A fitted model's guesses for real and hypothetical materials (not simulated directly)

[ML-r2SCAN with HSE06 band edges] magnesium diarsenate [C2], native O interstitial (remark: further charges may be stable): transition level above valence band (+1/0) = 1.64 eV
[ML-HSE06] olivine-type Mg₂GeSe₄, Mn-for-Mg substitution (remark: further charges may be stable): transition level above valence band (+1/0) = 0.24 eV
[ML-HSE06] magnesium germanium nitride [Pna2₁], Sc-for-Mg substitution (remark: further charges may be stable): transition level above valence band (+1/0) = 3.93 eV
[ML-r2SCAN with HSE06 band edges] Zr₃ScN₅ [C2/m], N monovacancy (remark: further charges may be stable): transition level above valence band (+1/0) = 1.40 eV
[ML-r2SCAN with HSE06 band edges] AlY₃O₆ [Cmc2₁], F-for-O substitution (remark: further charges may be stable): transition level above valence band (+1/0) = 5.28 eV
[ML-HSE06] MgGa3ON3 [P1], Ce on Ga's site (remark: further charges may be stable): transition level above valence band (+1/0) = 2.35 eV
[ML-r2SCAN] indium(III) phosphide [F4̄3m], Mn-for-In substitution (remark: further charges may be stable): transition level above valence band (+1/0) = 0.09 eV
[ML-r2SCAN+rVV10 with HSE06 band edges] SnCd₂SiAs₄ [I4̄], Al-for-Cd substitution (remark: further charges may be stable): transition level above valence band (+1/0) = 0.90 eV
[ML-DD-RSH-CAM] NbZn2InB3N7 [Pc], Mg on Nb's site (remark: further charges may be stable): transition level above valence band (+1/0) = 0.88 eV
[ML-DD-RSH-CAM] defect chalcopyrite zinc aluminum telluride, Ni-for-Al substitution (remark: further charges may be stable): transition level above valence band (+1/0) = 0.01 eV
[ML-HSE06] Cu2HgGeSeS3 [Cm], La on Hg's site (remark: further charges may be stable): transition level above valence band (+1/0) = 0.92 eV
[ML-HSE06] ordered In₀.₂₅Al₁.₇₅O₃ [P1̄], F-for-O substitution (remark: further charges may be stable): transition level above valence band (+1/0) = 5.27 eV
[ML-r2SCAN with HSE06 band edges] Sr4Ta2O9 [P63/m], W on Ta's site (remark: further charges may be stable): transition level above valence band (+1/0) = 4.16 eV
[ML-HSE06] Ag2CdSnS4 [I-42m], Gd on Cd's site (remark: further charges may be stable; 4f levels left out): transition level above valence band (+1/0) = 1.29 eV
[ML-HSE06] AgCu2SbS4 [I-42m], Sr on Ag's site (remark: further charges may be stable): transition level above valence band (+1/0) = 0.73 eV
[ML-HSE06] zinc(II) selenide [P6₃mc], Se on the Zn site (remark: further charges may be stable): transition level above valence band (+1/0) = 0.55 eV
[ML-r2SCAN+rVV10 with HSE06 band edges] In₂SrAsP [Pnma], Sr monovacancy (remark: further charges may be stable): transition level above valence band (+1/0) = 0.01 eV
[ML-HSE06] stannic oxide [P4₂/mnm], Zr-for-Sn substitution (remark: further charges may be stable): transition level above valence band (+1/0) = 0.20 eV
[ML-r2SCAN with HSE06 band edges] TiZr₇Ba₈O₂₄ [P4mm], Zr monovacancy (remark: further charges may be stable): transition level above valence band (+1/0) = 1.06 eV
[ML-HSE06] silver aluminum disulfide [I4̄2d], Sm-for-Ag substitution (remark: further charges may be stable; 4f levels left out): transition level above valence band (+1/0) = 2.67 eV
[ML-HSE06] ordered ZrSe₀.₅S₁.₅ [C2/m], H interstitial (remark: further charges may be stable): transition level above valence band (+1/0) = 1.34 eV
[ML-HSE06] ordered Hg₀.₅Cd₀.₅Te [P3m1], Ag-for-Cd substitution (remark: further charges may be stable): transition level above valence band (+1/0) = 0.01 eV
[ML-HSE06] MoLa₆O₁₂ [R3̄], K-for-O substitution (remark: further charges may be stable): transition level above valence band (+1/0) = 2.78 eV
[ML-DD-RSH-CAM] MoPrRbPS₆ [C2], La-for-Rb substitution (remark: further charges may be stable; 4f levels left out): transition level above valence band (+1/0) = 2.43 eV
[ML-DD-RSH-CAM] GaAgSiS₄ [I4̄], Ni-for-Ga substitution (remark: further charges may be stable): transition level above valence band (+1/0) = 0.11 eV
[ML-DD-RSH-CAM] barium tungsten oxide [I4₁/a], O monovacancy (remark: further charges may be stable): transition level above valence band (+1/0) = 4.62 eV
[ML-r2SCAN with HSE06 band edges] GaYO₃ [Pnma], Pt-for-Ga substitution (remark: further charges may be stable): transition level above valence band (+1/0) = 4.01 eV
[ML-r2SCAN with HSE06 band edges] Tm₃B₅O₁₂ [Pmna], native Tm interstitial (remark: further charges may be stable; 4f levels left out): transition level above valence band (+1/0) = 6.04 eV
[ML-HSE06] CdZnTe2 [R3m], Ga on Cd's site (remark: further charges may be stable): transition level above valence band (+1/0) = 1.67 eV
[ML-r2SCAN with HSE06 band edges] Pt₂TlSe₃ [P3̄m1], Br-for-Se substitution (remark: further charges may be stable): transition level above valence band (+1/0) = 0.59 eV
[ML-HSE06] Sr₂GeSiAs₄ [I4̄], O-for-As substitution (remark: further charges may be stable): transition level above valence band (+1/0) = 0.50 eV
[ML-r2SCAN with HSE06 band edges] ordered ZnSe₀.₂₅S₀.₇₅ [P4̄3m], Ge-for-Zn substitution (remark: further charges may be stable): transition level above valence band (+1/0) = 1.62 eV